## monoclinic strontium nickel fluoride SrNiF5 in C2/c, no. 15
ML-r²SCAN results
mean electron mass: 5 electron masses

## tetragonal C14H16F3NbO2 in I4_1/amd, no. 141
ML-r²SCAN+rVV10 results
mean electron mass: 11 electron masses

## MnSnGe2Br8 in P-1
ML-r²SCAN+U+rVV10 results
mean electron mass: 0.7 electron masses

## rhombohedral K2Ti(BO3)2 in R-3m, no. 166
ML-r²SCAN, without spin-orbit coupling, over all directions results
mean electron mass: 1.6 electron masses

## trigonal MgAl2Ge2O8 in P-3, no. 147
ML-r²SCAN results
mean electron mass: 0.4 electron masses

## BaTe2F10 in C2/c
ML-r²SCAN+rVV10 results
mean electron mass: 1.9 electron masses

## Ag2ZnI4 in I-42m
ML-r²SCAN+U+rVV10 results
mean electron mass: 0.26 electron masses

## orthorhombic Na3GeSi3O9F in Pmn2_1, no. 31
ML-r²SCAN results
mean electron mass: 0.5 electron masses

## cubic rubidium lead oxide Rb2Pb2O3 in I2_13, no. 199
ML-r²SCAN, over all directions results
mean electron mass: 0.6 electron masses

## orthorhombic barium indium phosphide Ba3InP3 in Pnma, no. 62
ML-r²SCAN+rVV10 results
mean electron mass: 0.5 electron masses

## rhombohedral calcium cadmium bromide CaCd3Br8 in R-3m, no. 166
ML-r²SCAN+rVV10 results
mean electron mass: 0.3 electron masses

## C4H3BrN2O in P21/c
ML-r²SCAN+rVV10 results
mean electron mass: 5 electron masses

## orthorhombic AgHgTeI in Pmma, no. 51
ML-r²SCAN+rVV10 results
mean electron mass: 0.24 electron masses

## orthorhombic potassium palladium phosphide K2PdP2 in Cmcm, no. 63
ML-r²SCAN+rVV10 results
mean electron mass: 1.2 electron masses

## orthorhombic strontium scandium copper sulfide SrScCuS3 in Cmcm, no. 63
ML-r²SCAN results
mean electron mass: 0.8 electron masses

## MnThGeO6 in P312
ML-r²SCAN results
mean electron mass: 5 electron masses

## Sr2InSbTe5 in Pnma
ML-r²SCAN+rVV10 results
mean electron mass: 0.3 electron masses

## Tl3TaO4 in P63
ML-r²SCAN results
mean electron mass: 0.7 electron masses

## monoclinic gadolinium gallium sulfide GdGaS3 in P2_1/m, no. 11
ML-r²SCAN results
mean electron mass: 1.0 electron masses

## trigonal thallium technetium fluoride Tl2TcF6 in P-3m1, no. 164
ML-r²SCAN results
mean electron mass: 26 electron masses

## monoclinic thallium silver iron bromide TlAgFe2Br8 in C2/m, no. 12
ML-r²SCAN+U+rVV10 results
mean electron mass: 21 electron masses

## cubic lead zinc sulfide PbZn26S27 in F-43m, no. 216
ML-HSE06 with spin–orbit coupling results
mean electron mass: 0.26 electron masses

## BaSrZnTeO6 in F-43m
ML-r²SCAN results
mean electron mass: 0.26 electron masses

## tetragonal K2LiAsS4 in I-42m, no. 121
ML-r²SCAN+rVV10 results
mean electron mass: 0.7 electron masses

## triclinic francium potassium ruthenium oxide Fr2K2RuO4 in P1, no. 1
ML-r²SCAN results
mean electron mass: 14 electron masses

## triclinic S13H14N2O6 in P1, no. 1
ML-r²SCAN+rVV10 results
mean electron mass: 5 electron masses

## triclinic C26H28Cl2CoN4O8 in P-1, no. 2
ML-r²SCAN+rVV10 results
mean electron mass: 10 electron masses

## AuPF6 in C2/c
ML-r²SCAN results
mean electron mass: 0.8 electron masses

## monoclinic tin uranium chloride Sn2UCl6 in P2_1/c, no. 14
ML-r²SCAN+U+rVV10 results
mean electron mass: 17 electron masses

## tetragonal BaHI in P4/nmm, no. 129
ML-r²SCAN+rVV10 results
mean electron mass: 0.5 electron masses

## Ge4Nb2O9 in Cc
ML-r²SCAN+U results
mean electron mass: 3 electron masses

## C12H16BN6NaS3 in P-1
ML-r²SCAN+rVV10 results
mean electron mass: 6 electron masses